Surrogate-model predictions

Task: estimate the surrogate HSE06 result for the Y_Hf-O_i complex in monoclinic HfO2.
Answer: pair binding energy at total charge -1 0.34 eV

Q: What does ML-estimated HSE06 give for a single F interstitial directly beside the Zr_Al substitutional defect in α-Al2O3?
A: The binding energy of the pair in charge state 0 is 1.2 eV.

Task: estimate the estimated HSE06 result for the N_i defect next to Pd at a site normally held by Si in silicon.
Answer: fixed-charge binding energy (q = 0) 1.4 eV

Q: What does ML-predicted HSE06 give for B substituting for Al as a nearest neighbour of a single Sn atom replacing Al in wurtzite AlN?
A: The binding energy (positive if they attract) (B_Al(0) + Sn_Al(+1) → B_Al–Sn_Al(+1)) is 0.21 eV.

Q: What does surrogate HSE06 give for the C vacancy next to interstitial Cu in diamond?
A: The defect-pair binding energy for v_C(0) + Cu_i(+1) → v_C–Cu_i(+1) is 4.31 eV.

Q: What does estimated HSE06 give for a complex of Cl at a site normally held by Si and interstitial N at nearest-neighbour separation in 4H-SiC?
A: The charge-neutral pair binding energy is 2.7 eV.

Q: What does ML-HSE06 give for a complex of a C atom occupying a N site and C replacing a Si atom in β-Si3N4?
A: The fixed-charge binding energy (q = 0) is 1.45 eV.

Q: What does surrogate HSE06 give for a complex of gallium substituting for arsenic and substitutional niobium on the aluminum sublattice in B3 AlAs?
A: The association energy for Ga_As(-1) + Nb_Al(+1) → Ga_As–Nb_Al(0) is 1.54 eV.

Q: What does ML-estimated HSE06 give for the H_i-K_i complex in quartz (SiO2) (space group P3221)?
A: The binding energy at E_F = the conduction band's bottom is -0.38 eV.

Task: estimate the ML-hybrid DFT (HSE06) result for Cd on In's site next to interstitial vanadium (V, which isn't a vacancy) in zinc-blende InP (space group F-43m).
Answer: binding energy (positive if they attract) (Fermi level at mid-gap) 0.92 eV

Q: What does surrogate HSE06 give for substitutional Si on the Zr sublattice next to interstitial Co in monoclinic ZrO2?
A: The binding energy of the pair in charge state +2 is 0.97 eV.

Task: estimate the surrogate HSE06 result for Zn on Ga's site next to interstitial Co in β-Ga2O3.
Answer: binding energy of the neutral pair 3.89 eV

Q: What does ML-HSE06 give for Ti on the Ga sublattice adjacent to La occupying one Ga site in zinc-blende GaP?
A: The binding energy of the neutral pair is 0.16 eV.

Q: What does ML-HSE06 give for Y substituting for Ga in the first coordination shell of the Be-on-Ga substitution in wurtzite GaN?
A: The binding energy (positive if they attract) (Fermi level at the conduction band's bottom) is 0.2 eV.

Task: estimate the estimated HSE06 result for the Zn-on-Ge substitution next to the Te_Ge substitutional defect in diamond-cubic Ge (space group Fd-3m).
Answer: association energy for Te_Ge(+2) + Zn_Ge(-2) → Te_Ge–Zn_Ge(0) 1.45 eV

Q: What does ML-predicted HSE06 give for the Bi_Si substitutional defect as a nearest neighbour of the P-on-Si substitution in zinc-blende SiGe (an ordered alloy)?
A: The binding energy (Fermi level at the conduction band's bottom) is 0.38 eV.

Q: What does ML-estimated HSE06 give for substitutional Cl on the S site immediately neighbouring one N atom in an interstitial position in bulk 2H-MoS2?
A: The binding energy (positive if they attract) (between neutral defects) is 0.95 eV.

Q: What does surrogate HSE06 give for the Hf-on-Y substitution and Mg substituting for Y on neighbouring sites in bixbyite Y2O3?
A: The binding energy when E_F lies at mid-gap is 0.38 eV.

Q: What does ML-HSE06 give for As on Ge's site next to Li on Ge's site in rutile GeO2?
A: The Fermi-level-dependent binding energy at mid-gap is 1.45 eV.

Q: What does surrogate HSE06 give for Al on Hf's site next to W on Zr's site in HfZrO4 (space group Pc) (an ordered alloy)?
A: The binding energy (positive if they attract) (Al_Hf(-1) + W_Zr(+2) → Al_Hf–W_Zr(+1)) is 0.71 eV.

Task: estimate the ML-predicted HSE06 result for As on O's site next to F on O's site in Si2N2O (space group Cmc21).
Answer: binding energy for E_F pinned at the conduction band's bottom -0.01 eV